Estimated by a model fitted to DFT

Calculations on a nearest-neighbor pair of an extra, interstitial Ni atom and a Nb_Hf substitution in baddeleyite-type HfO2 with ML-estimated HSE06 yield a binding energy (positive if they attract) (Nb_Hf(-1) + Ni_i(-1) → Nb_Hf–Ni_i(-2)) of 0.34 eV.
Calculations on yttrium at a zirconium site paired with an oxygen interstitial in monoclinic ZrO2 (P21/c) with ML-estimated HSE06 yield an energy released by the reaction Y_Zr(-1) + O_i(-2) → Y_Zr–O_i(-3) of -0.06 eV.
Calculations on a Ga_Al substitution paired with Li substituting for Al in alpha-Al2O3 with surrogate HSE06 yield a binding energy with the Fermi level at the conduction band's bottom of -1.17 eV.
With ML-HSE06, we obtain for La at a site normally held by Y with a vacancy left by a missing Y atom as its nearest neighbour in bixbyite Y2O3 (remark: shallow levels aren't counted) a ε(+1/0) above the valence band maximum of 1.02 eV.
With ML-HSE, we obtain for P on Ga's site next to interstitial vanadium (V, which isn't a vacancy) in wurtzite GaN (P63mc) a binding energy (isolated defects minus complex) for neutral pair from neutral constituents of 1.77 eV.
Calculations on N on Si's site next to interstitial H in 4H-SiC with ML-predicted HSE06 yield a E_B (neutral) of 3.13 eV.
Calculations on the Si-on-Ga substitution and a single C interstitial side by side in monoclinic Ga2O3 with surrogate HSE06 (remark: shallow levels aren't counted) yield a E(+3/+2) − E_VBM of 2.13 eV.
With surrogate HSE06, we obtain for the P_O-H_i complex in alpha-quartz SiO2 (P3221) a fixed-charge binding energy for P_O(+1) + H_i(+1) → P_O–H_i(+2) of -0.43 eV.
Calculations on one Ti atom in place of a host Si atom directly beside substitutional Ti on the Si site in beta-Si3N4 with ML-predicted HSE06 yield a complex binding energy with E_F at mid-gap of 0.09 eV.
Calculations on the nearest-neighbour pair of Nb substituting for Al and I occupying one N site in wurtzite AlN (P63mc) with ML-predicted HSE06 (remark: shallow levels aren't counted) yield a transition level above valence band (+2/+1) of 3.86 eV.
Calculations on the Mn_i defect and one Pd atom in place of a host Si atom side by side in silicon with ML-predicted HSE06 (remark: shallow levels aren't counted) yield a transition level below conduction band (+1/0) of 0.45 eV.
Calculations on Cl on Ge's site next to interstitial Be in diamond-cubic Ge (Fd-3m) with ML-predicted HSE06 yield a reaction energy gain for Cl_Ge(+1) + Be_i(+2) → Cl_Ge–Be_i(+3) of 1.07 eV.
Calculations on substitutional Ta on the Hf sublattice paired with an extra, interstitial Cu atom in HfZrO4 (Pc) (an ordered alloy) with surrogate HSE06 yield a binding energy (positive if they attract) (Ta_Hf(-1) + Cu_i(-1) → Ta_Hf–Cu_i(-2)) of 0.69 eV.
With ML-estimated HSE06, we obtain for K on In's site next to Sr on In's site in cubic In2O3 a binding energy with the Fermi level at mid-gap of -0.03 eV.
Calculations on migration of interstitial As in HfSiO4 (I41/amd) (zircon-type, charge +5) with ML-predicted r2SCAN yield a migration energy of 1.48 eV.
Calculations on the interstitial B atom [+3] in GeO2 (α-quartz) with ML-estimated r2SCAN yield a migration barrier of 0.88 eV.